## junction between SrTiO3 and Ba0.5Sr0.5TiO3, (001) orientation, at the in-plane lattice constant of KTaO3
an ML model of a dielectric-dependent hybrid + spin-orbit coupling results
remark: this method failed a lab check
conduction-band offset (second layer minus the first layer): -0.12 eV

## crystalline MoZrN2 on amorphous Al2O3, with 2 O/nm² at the interface
ML-r²SCAN results
remark: a learned potential made the glass
work of separation with slabs frozen at the interface geometry: 3.56 J/m²

## trigonal Pt3Ag4 intermetallic (space group P-3m1, No. 164)
ML-r2SCAN+D4 results
ΔEf: -0.03 eV per atom

## triclinic C15H12O5 (space group P-1, No. 2), C self-interstitial, in the growth that favours it most
ML-r2SCAN with HSE06 band edges results
remark: further charges may be stable
formation energy with the Fermi level at midgap: 2.65 eV

## tetragonal Zn3Ir2Co intermetallic (space group P4/mmm, No. 123)
ML-r²SCAN results
bulk elastic modulus: 194 GPa

## rhombohedral Nd3Er4ZrPd2Pt11 (space group R-3m, No. 166)
ML-r²SCAN results
ΔEf: -1.20 eV per atom

## ScBO3 (space group R-3c)
ML-r2SCAN+rVV10 results
ΔEf: -3.34 eV per atom

## VIr3(111)/rhombohedral BaTiO3(11-20)
ML-r2SCAN+rVV10 with HSE06 band edges results
remark: this method failed a lab check
n-type Schottky barrier height: 0.34 eV

## SrTiO3(100) with a Hf3Al3C5(0001) overlayer
ML-r2SCAN+rVV10 results
remark: this method failed a lab check
work of interfacial separation: 2.63 J/m²

## triclinic Rb2CdGaPdF10 (space group P-1, No. 2), vacant Cd site
ML-r2SCAN with HSE06 band edges results
remark: further charges may be stable
(0/+) defect level above the top of the valence band: 0.61 eV

## amorphous Ge81Sn17Ag2 oxide
ML-r²SCAN results
remark: a learned potential made the glass
static relative permittivity εr: 7.25

## crystalline Mo3TaN4 on amorphous Al2O3 with 2 O/nm² between them
ML-r²SCAN results
remark: a learned potential made the glass
work of separation with slabs frozen at the interface geometry: 2.77 J/m²

## SnGeTeSe (space group P21/m)
ML-r2SCAN+rVV10 results
static εr: 36.3

## Hf2CoNi (space group Amm2), (113) surface
ML-RPBE results
hydrogen adsorption energy calculated with the RPBE functional: -0.77 eV

## junction between AlSb and AlAs0.4375Sb0.5625, (001) orientation, at the in-plane lattice constant of InP
ML-HSE06 + spin-orbit coupling results
remark: this method failed a lab check
conduction-band offset (second layer minus the first layer): 0.02 eV

## hexagonal Fe3Hf intermetallic (space group P63/mmc, No. 194)
ML-r²SCAN results
remark: without LO-TO splitting
highest-frequency Γ mode without LO–TO splitting: 303 cm⁻¹

## Zn(0001) on NaCl(110) (rock salt structure)
ML-r2SCAN+rVV10 results
remark: this method failed a lab check
work of separation (WoS): 0.37 J/m²

## TiAl(001) with a Sc5Si3(0001) overlayer, lattice match 3
ML-r2SCAN+rVV10 results
remark: this method failed a lab check
work of interfacial separation: 3.71 J/m²

## trigonal Yb(OH)2 (space group P-3m1, No. 164)
ML-r²SCAN results
modulus of rigidity: 32.4 GPa

## tetragonal Ba2YZn3Sn4 intermetallic (space group P-4m2, No. 115)
ML-r²SCAN results
ωp: 3.64 eV

## orthorhombic Ca3Rh2Mn9 intermetallic (space group Immm, No. 71), (121) facet
ML-r²SCAN results
vacuum work function: 3.37 eV

## Cd(0001) on Ca-ended CaZrO3(010) (orthorhombic perovskite structure)
ML-r2SCAN+rVV10 with HSE06 band edges results
n-type Schottky barrier height: 2.12 eV

## tetragonal CsNaSi3SO10 (space group P-4m2, No. 115)
ML-HSE06 results
ε∞: 2.23

## orthorhombic CaAlPO (space group Pmc21, No. 26), F dopant on an O site, in the growth that favours it most
ML-r2SCAN with HSE06 band edges results
remark: further charges may be stable
formation energy with the Fermi level at midgap: 0.62 eV